Estimates, from a fitted model

ML-estimated band-gap energy [electronvolts]:
Mg0.644Ni0.276Ga2O4, 4.48
yttrium tungsten selenide Y2WSe5, 0.73
Na2O12Pt3S4 [P21/c], 2.58
Ba0.96Eu0.04Se, 3.03
Br2O16Rb4W5, 3.21
AsCl5, 3.05
CsCd4In5Ge3Te15, 1.26
strontium yttrium sulfide SrY2S4, 3.04
sodium lithium oxide Na1.59Li0.41O2, 2.87
CeGa3S6, 2.27
Al3HoS6, 2.95
AgIn3O5, 2.58
NdCrS2.8Te0.2, 1.01
Cs2SnBr0.21Cl5.79, 4.45
cesium samarium selenide CsSmSe2, 2.89
Ag2GeS4Zn, 2.54
N2CdC0.4Ge0.6, 2.63
cerium indium oxide CeInO3, 2.69
BaGe0.34Sn0.66Cu2Se4, 1.60
Sb3.79Se0.17S2.83, 1.03
cerium lanthanum oxide Ce0.99La0.01O1.99 [Fm-3m], 3.24
Ag4.73Ga0.27TeO6, 1.56
LiDy0.95Tb0.05PdGe, 0.57
Bi2S2.55Se0.45, 0.84